La4ZnAgIr4 intermetallic (space group R3m) by ML-r²SCAN → minimum Drude plasma frequency over polarization directions 2.40 eV
Ce4CuNi7 (space group P3m1) by ML-r²SCAN → minimum Drude plasma frequency over polarization directions 1.37 eV
Y12VP6Se2S6 (space group Pmmn) by ML-r²SCAN → minimum Drude plasma frequency over polarization directions 1.57 eV
nickel neptunium selenide (Ni2NpSe2) (space group P6_3/mmc) by ML-r²SCAN+rVV10 → minimum Drude plasma frequency over polarization directions 1.18 eV
Lu3ZnN (space group Pm-3m) by ML-r²SCAN → minimum Drude plasma frequency over polarization directions 1.33 eV
Sc6C2OSe3 (space group C2/m) by ML-r²SCAN → minimum Drude plasma frequency over polarization directions 2.42 eV
In4Au5Sn intermetallic (space group P4/mmm) by ML-r²SCAN → minimum Drude plasma frequency over polarization directions 7.27 eV
Ti2TeP2 (space group Cmmm) by ML-r²SCAN → minimum Drude plasma frequency over polarization directions 2.17 eV
Ta4NbRu3 intermetallic (space group P4/mmm) by ML-r²SCAN → minimum Drude plasma frequency over polarization directions 3.02 eV
Ca4In5Ga5Ag8 intermetallic (space group Aem2) by ML-r²SCAN → minimum Drude plasma frequency over polarization directions 3.41 eV
TiPd2Pt9 (space group P4/mmm) by ML-r²SCAN → minimum Drude plasma frequency over polarization directions 3.98 eV
yttrium scandium silicide (YSc2Si6) (space group P6/mmm) by ML-r²SCAN → minimum Drude plasma frequency over polarization directions 4.69 eV
Hf2CrNi9 intermetallic (space group P4/mmm) by ML-r²SCAN → minimum Drude plasma frequency over polarization directions 1.91 eV
Hf2TiRu intermetallic (space group P4/mmm) by ML-r²SCAN → minimum Drude plasma frequency over polarization directions 3.07 eV
Mg2Rh9Hf intermetallic (space group P4/mmm) by ML-r²SCAN → minimum Drude plasma frequency over polarization directions 4.44 eV
nickel rhodium telluride (NiRhTe4) (space group C2/m) by ML-r²SCAN+rVV10 → minimum Drude plasma frequency over polarization directions 3.22 eV
La2Co3Ir2Pd4 intermetallic (space group Fmmm) by ML-r²SCAN → minimum Drude plasma frequency over polarization directions 2.74 eV
BaPtC (space group P4/nmm) by ML-r²SCAN+rVV10 → minimum Drude plasma frequency over polarization directions 1.41 eV
Sc12ZrIn3 (space group P4/mmm) by ML-r²SCAN → minimum Drude plasma frequency over polarization directions 1.56 eV
lanthanum copper antimonide (LaCuSb) (space group Pnma) by ML-r²SCAN → minimum Drude plasma frequency over polarization directions 1.95 eV
ZnIn2Ag2Ir2 intermetallic (space group P-4m2) by ML-r²SCAN → minimum Drude plasma frequency over polarization directions 4.49 eV
Sc6NiBi2 intermetallic (space group P-62m) by ML-r²SCAN → minimum Drude plasma frequency over polarization directions 1.49 eV
calcium rhodium phosphide (CaRh3P2) (space group C2/m) by ML-r²SCAN → minimum Drude plasma frequency over polarization directions 1.61 eV
K3B2Pd2CN2 (space group P3m1) by ML-r²SCAN → minimum Drude plasma frequency over polarization directions 0.18 eV
chromium tantalum selenide (CrTaSe4) (space group P2/m) by ML-r²SCAN → minimum Drude plasma frequency over polarization directions 0.48 eV
vanadium aluminum phosphide (VAlP) (space group Pnma) by ML-r²SCAN → minimum Drude plasma frequency over polarization directions 2.10 eV
Sr15Ga10Ag6Pt3Au12 (space group C2/m) by ML-r²SCAN → minimum Drude plasma frequency over polarization directions 1.94 eV
Mg2Ir2Ga (space group Immm) by ML-r²SCAN → minimum Drude plasma frequency over polarization directions 3.48 eV
Ti2CoAl6 (space group P-3m1) by ML-r²SCAN → minimum Drude plasma frequency over polarization directions 2.54 eV
Ra2La3Sn2Ge3Au6 (space group Pmmn) by ML-r²SCAN → minimum Drude plasma frequency over polarization directions 1.26 eV
Ta6Nb2Si8As3 (space group C2/m) by ML-r²SCAN → minimum Drude plasma frequency over polarization directions 2.17 eV
Pt4GeSi (space group P4/mmm) by ML-r²SCAN → minimum Drude plasma frequency over polarization directions 6.41 eV